Machine-learning estimates, not calculations

1. NbPd3 (112) on a Zr2Ni (101) substrate: ML-predicted r2SCAN+rVV10 work of separation 3.89 J/m2
2. R-3m NaLuS2(0001) on Pnma SrZnO2(001): ML-predicted r2SCAN+rVV10 work of separation 0.62 J/m2
3. DyH2 (111) on a BaSnF6 (11-20) substrate: ML-predicted r2SCAN+rVV10 (remark: this method failed a lab check: work of separation) work of separation 1.86 J/m2
4. Ta2Si (101) on a PtTe (0001) substrate: ML-predicted r2SCAN+rVV10 work of separation 1.65 J/m2
5. Ta2Si (101) on a Ta2C (0001) substrate: ML-predicted r2SCAN+rVV10 work of separation 4.79 J/m2
6. ScSb (100) on a KBr (100) substrate: ML-predicted r2SCAN+rVV10 (remark: this method failed a lab check: work of separation) work of separation 0.24 J/m2
7. Sr3Ti2O7 (001) on a La2O2S (01-11) substrate: ML-predicted r2SCAN+rVV10 work of separation 1 J/m2
8. Cmcm HfTe5(021) on R-3c Al6Ge5(10-11): ML-predicted r2SCAN+rVV10 (remark: this method failed a lab check: work of separation) work of separation 0.75 J/m2
9. Pm-3m ThTe(110) on P42/n Zr3Ge(100): ML-predicted r2SCAN+rVV10 work of separation 2.37 J/m2
10. K2SnCl6 (110) on a CuInSe2 (110) substrate: ML-predicted r2SCAN+rVV10 work of separation 0.25 J/m2
11. Nb3B2 (111) on a TiSi2 (001) (Cmcm) substrate: ML-predicted r2SCAN+rVV10 work of separation 4.2 J/m2
12. PtSi (100) on a 1T'-MoTe2 (001) substrate: ML-predicted r2SCAN+rVV10 work of separation 0.84 J/m2
13. SrNb4O6 (001) on a BeO (10-10) substrate: ML-predicted r2SCAN+rVV10 (remark: this method failed a lab check: work of separation) work of separation 2 J/m2
14. Pt (110) on a CaWO4 (001) substrate: ML-predicted r2SCAN+rVV10 (remark: this method failed a lab check: work of separation) work of separation 0.98 J/m2
15. TiAl3 (001) on a TiO2 (112) (I41/amd) substrate: ML-predicted r2SCAN+rVV10 (remark: this method failed a lab check: work of separation) work of separation 1.92 J/m2
16. Ba4As2O (110) on a GeSb2Te4 (0001) substrate: ML-predicted r2SCAN+rVV10 work of separation 0.44 J/m2
17. Ta3Al2C (100) on a TaO2 (110) substrate: ML-predicted r2SCAN+rVV10 work of separation 2.8 J/m2
18. Fe2B (101) on a Zr5Al3C (10-10) substrate: ML-predicted r2SCAN+rVV10 work of separation 3.52 J/m2
19. bcc W (100) on a Co2MnSi (110) substrate: ML-predicted r2SCAN+rVV10 work of separation 5.03 J/m2
20. YIr2 (110) on a ZnGeP2 (110) substrate: ML-predicted r2SCAN+rVV10 (remark: this method failed a lab check: work of separation) work of separation 3.23 J/m2
21. Ni3C (10-14) on a LuNbO4 (110) substrate: ML-predicted r2SCAN+rVV10 (remark: this method failed a lab check: work of separation) work of separation 1.47 J/m2
22. Cu3Al (100) on a ZnTiO3 (0001) substrate: ML-predicted r2SCAN+rVV10 (remark: this method failed a lab check: work of separation) work of separation 1.26 J/m2
23. Pd (110) on a TaNi2 (110) substrate: ML-predicted r2SCAN+rVV10 work of separation 4.7 J/m2
24. Ag (111) on a CaGeN2 (110) substrate: ML-predicted r2SCAN+rVV10 (remark: this method failed a lab check: work of separation) work of separation 0.94 J/m2